Estimates for ideal, clean interfaces

At the estimated r²SCAN+rVV10 level, orthorhombic MgSiN2 (010) with an orthorhombic Si2N2O (100) overlayer shows a work of separation per unit area of 3.41 J/m^2.
According to estimated r²SCAN+rVV10, TiO2 (112) (I41/amd) with an orthorhombic ScSi (010) overlayer (remark: this method failed a lab check: work of separation) has a work of separation per unit area of 1.87 J/m^2.
According to estimated r²SCAN+rVV10, orthorhombic Sr2Ge (001) with a rhombohedral Ti2O3 (11-20) overlayer (remark: this method failed a lab check: work of separation) has a work of separation per unit area of 1.01 J/m^2.
According to estimated r²SCAN+rVV10, P42/mnm RuO2(100) on Pnma YScO3(100) (remark: this method failed a lab check: work of separation) has a work of separation per unit area of 2.09 J/m^2.
At the estimated r²SCAN+rVV10 level, monoclinic MnPS3 (001) with a cubic Rb2PtCl6 (111) overlayer shows a work of separation per unit area of 0.22 J/m^2.
At the estimated r²SCAN+rVV10 level, Pm-3n Nb3Ge(100) on I-42m Cu2ZnSiTe4(001) (remark: this method failed a lab check: work of separation) shows a work of separation per unit area of 2.26 J/m^2.
At the estimated r²SCAN+rVV10 level, cubic FeS2 (100) with a rhombohedral CaCN2 (01-12) overlayer shows a work of separation per unit area of 0.54 J/m^2.
At the estimated r²SCAN+rVV10 level, trigonal Zr5Te6 (11-20) with a cubic LuRh2 (110) overlayer shows a work of separation per unit area of 2.95 J/m^2.
At the estimated r²SCAN+rVV10 level, α-NdB3O6 (10-1) with an orthorhombic YGe3 (010) overlayer (remark: this method failed a lab check: work of separation) shows a work of separation per unit area of 1.19 J/m^2.
According to estimated r²SCAN+rVV10, α-SrTa2O6 (100) with a rutile RuO2 (100) overlayer (remark: this method failed a lab check: work of separation) has a work of separation per unit area of 1.48 J/m^2.
At the estimated r²SCAN+rVV10 level, h-YInO3 (10-10) with a B1 NaI (100) overlayer shows a work of separation per unit area of 0.88 J/m^2.
At the estimated r²SCAN+rVV10 level, a TiAl (101) coating on Co2Si-structured Ni2Si (210) (remark: this method has passed no lab check, and failed one on pairs that react) shows an interface separation energy of 3.74 J/m^2.
At the estimated r²SCAN+rVV10 level, Pm-3m ScRh3(111) on Fm-3m Li2O(111) (remark: this method failed a lab check: work of separation) shows a work of separation per unit area of 1.02 J/m^2.
At the estimated r²SCAN+rVV10 level, Cmcm ScGe(001) on P4bm Ba2TiSi2O8(110) (remark: this method failed a lab check: work of separation) shows a work of separation per unit area of 1.58 J/m^2.
At the estimated r²SCAN+rVV10 level, cubic SnF3 (110) with a bcc Mo (110) overlayer (remark: this method failed a lab check: work of separation) shows a work of separation per unit area of 1.64 J/m^2.
According to estimated r²SCAN+rVV10, antiperovskite Sr3BiN (110) with a fcc Pd (110) overlayer (remark: this method failed a lab check: work of separation) has a work of separation per unit area of 2.34 J/m^2.
According to estimated r²SCAN+rVV10, cubic SrHg (111) with a cubic TiIr3 (111) overlayer has a work of separation per unit area of 2.55 J/m^2.
At the estimated r²SCAN+rVV10 level, zinc-blende ZnTe (100) with a sulvanite-type Cu3TaTe4 (110) overlayer shows a work of separation per unit area of 0.52 J/m^2.
At the estimated r²SCAN+rVV10 level, tetragonal MnO2 (110) with a rhombohedral CuFeO2 (01-12) overlayer shows a work of separation per unit area of 1.66 J/m^2.
According to estimated r²SCAN+rVV10, Pnma GeSe(001) on Fm-3m BaF2(110) has a work of separation per unit area of 0.21 J/m^2.
At the estimated r²SCAN+rVV10 level, cubic ZrIr3 (100) with a cubic YMg (100) overlayer shows a work of separation per unit area of 4.77 J/m^2.
According to estimated r²SCAN+rVV10, cubic BAs (110) with an orthorhombic Co2Si (100) overlayer (remark: this method failed a lab check: work of separation) has a work of separation per unit area of 3.16 J/m^2.
According to estimated r²SCAN+rVV10, orthorhombic LiC (112) with a cubic PbS (100) overlayer has a work of separation per unit area of 0.59 J/m^2.
According to estimated r²SCAN+rVV10, P63/mmc V2AlC(0001) on Fm-3m SnTe(110) (remark: this method failed a lab check: work of separation) has a work of separation per unit area of 2.27 J/m^2.
At the estimated r²SCAN+rVV10 level, Fd-3m Ge(110) on P4/nmm SmSF(001) shows a work of separation per unit area of 0.76 J/m^2.
According to estimated r²SCAN+rVV10, Pm-3m LaCd(111) on P-3m1 Ag2BaS2(0001) (remark: this method failed a lab check: work of separation) has a work of separation per unit area of 2.23 J/m^2.
At the estimated r²SCAN+rVV10 level, WC-type ZrTe (10-11) with a bcc Mo (110) overlayer shows a work of separation per unit area of 3.32 J/m^2.
According to estimated r²SCAN+rVV10, a Sb (0001) coating on rock salt-structured KBr (110) (remark: this method failed a lab check: a work of adhesion's change between two substrates) has an interface separation energy of 0.23 J/m^2.
According to estimated r²SCAN+rVV10, orthorhombic W2C (010) with a monoclinic Ta2Te3 (20-1) overlayer has a work of separation per unit area of 1.76 J/m^2.
According to estimated r²SCAN+rVV10, pyrite-type PdSb2 (111) with an orthorhombic CuTe (001) overlayer has a work of separation per unit area of 0.93 J/m^2.
According to estimated r²SCAN+rVV10, trirutile ZnSb2O6 (100) with a tetragonal TiGa3 (101) overlayer (remark: this method failed a lab check: work of separation) has a work of separation per unit area of 3.02 J/m^2.
At the estimated r²SCAN+rVV10 level, Fm-3m CaO(100) on Fm-3m Na2S(111) shows a work of separation per unit area of 0.39 J/m^2.